Properties predicted by machine learning for possibly hypothetical materials.

Ca3TiZr2N6 (C2/m), (512)-oriented surface, from the bulk band edges | ML-DFT-HSE06 | ionisation energy 3.6 eV
TeS (Fddd), (001)-oriented surface, from the bulk band edges | ML-r2SCAN+rVV10 | ionisation energy 4.9 eV
lithium nitrate (P4_332), (110)-oriented surface, from the bulk band edges | ML-DFT-r2SCAN | ionisation energy 7.8 eV
Rb3H6TeO6F3 (R-3c), (11-20) surface, from the bulk band edges | ML-DFT-r2SCAN | ionisation energy 6.1 eV
ScZrPt2SnBi (P-4m2), (112)-oriented surface, from the bulk band edges | ML-DFT-HSE06 | ionisation energy 4.2 eV
CoSb2F8 (C2/m), (11-2)-oriented surface, from the bulk band edges | ML-DFT-HSE06 | ionisation energy 7.5 eV
tellurium dioxide (Pnna), (010)-oriented surface, from the bulk band edges | ML-DFT-HSE06 | ionisation energy 6.9 eV
BaIn2O4 (R-3c), (10-14)-oriented surface, from the bulk band edges | ML-DFT-HSE06 | ionisation energy 5.9 eV
Sr5Si2P6 (P3m1), (11-20) surface, from the bulk band edges | ML-r2SCAN+rVV10 | ionisation energy 2.5 eV
Rb2Mg3Te4 (C222), (101) surface, from the bulk band edges | ML-DFT-HSE06 | ionisation energy 5.2 eV
rhodium(III) iodide (R-3c), (10-11)-oriented surface, from the bulk band edges | ML-DFT-HSE06 | ionisation energy 6.3 eV
silica (Pa-3), (110)-oriented surface, from the bulk band edges | ML-DFT-r2SCAN | ionisation energy 7.8 eV
Ca2Sc2TiO7 (P2_1), (001)-oriented surface, from the bulk band edges | ML-DFT-r2SCAN | ionisation energy 5.1 eV
SrCa2F7 (C2/m), (100)-oriented surface, from the bulk band edges | ML-DFT-r2SCAN | ionisation energy 8.4 eV
Al2TeSe2 (I4_1md), (110)-oriented surface, from the bulk band edges | ML-r2SCAN+rVV10 | ionisation energy 5.7 eV
InGa2AlO6 (C2/m), (40-1) surface, from the bulk band edges | ML-DFT-HSE06 | ionisation energy 8.4 eV